Formula  Space group  Functional  Bulk elastic modulus [GPa]
rhombohedral SmYFe$_6$ intermetallic  R3m  ML-r²SCAN  100
monoclinic URbOBr$_4$  C2/m  ML-r²SCAN+U+rVV10  19
trigonal TlGe$_2$Te$_3$  P$\bar{3}$m1  ML-r²SCAN  32
monoclinic ordered Sr$_{0.5}$Ca$_{0.5}$ThP$_2$  C2/c  ML-r²SCAN+rVV10  74
monoclinic Cr$_2$Ti$_7$Si$_3$F$_{36}$  C2/c  ML-r²SCAN+U  34
rhombohedral CePo$_7$O$_{16}$  R32  ML-r²SCAN  87
cubic Zn$_4$CuS$_4$Cl  P2$_1$3  ML-r²SCAN  66
orthorhombic silver calcium indium selenide (AgCa$_2$InSe$_4$)  Pmn2$_1$  ML-r²SCAN+rVV10  42
orthorhombic ZrSnIrPd intermetallic  Pmmm  ML-r²SCAN  178
cubic IrLaBaLiO$_6$  F$\bar{4}$3m  ML-r²SCAN  110
monoclinic lanthanum scandium oxide (LaSc$_3$O$_6$)  C2/c  ML-r²SCAN+rVV10  155
orthorhombic AlYSiTe  Ima2  ML-r²SCAN+rVV10  58
rhombohedral tantalum platinum carbide (Ta$_4$Pt$_4$C$_3$)  R$\bar{3}$m  ML-r²SCAN  271
trigonal Y$_2$Pt$_6$Mg intermetallic  P$\bar{3}$m1  ML-r²SCAN  162
trigonal Zr$_2$MoCIr  P3$_2$21  ML-r²SCAN  218
monoclinic IrMgSi$_2$O$_6$  P2$_1$/c  ML-r²SCAN+U  135
trigonal TiNb$_5$ intermetallic  P$\bar{3}$m1  ML-r²SCAN+rVV10  168
trigonal TlCrSe$_2$O$_8$  P$\bar{3}$  ML-r²SCAN  30
orthorhombic GeSe$_3$  C222$_1$  ML-r²SCAN+rVV10  17
tetragonal lanthanum copper silicide (LaCu$_3$Si)  I4mm  ML-r²SCAN  103
hexagonal Ta$_3$Nb$_2$Tl$_3$Te$_{18}$W$_4$  P$\bar{6}$2m  ML-r²SCAN+rVV10  34
rhombohedral Rh$_3$FeNb$_9$Mn$_2$Mg$_2$  R$\bar{3}$m  ML-r²SCAN  162
AgSiPS  Pca21  ML-r²SCAN  75
tetragonal TiCu$_5$Zn$_4$ intermetallic  P4/mmm  ML-r²SCAN  136
tetragonal Zr$_3$Mn$_2$Au intermetallic  P4/mmm  ML-r²SCAN  98
triclinic Rh$_2$SnFe$_8$MnZr$_4$  P1  ML-r²SCAN  144
tetragonal ErCuGa$_5$ intermetallic  P4/mmm  ML-r²SCAN  83
orthorhombic SrTaNi intermetallic  Cmcm  ML-r²SCAN  44
TaMnV4ReS4O5  P1  ML-r²SCAN  117
monoclinic Ti$_2$Pd$_6$Au intermetallic  C2/m  ML-r²SCAN  185
monoclinic vanadium hafnium arsenide (V$_5$HfAs$_6$)  C2/m  ML-r²SCAN  107
monoclinic Cd$_3$Al$_2$Mn$_3$Sr$_3$Te$_5$S$_{12}$  Pc  ML-r²SCAN+rVV10  37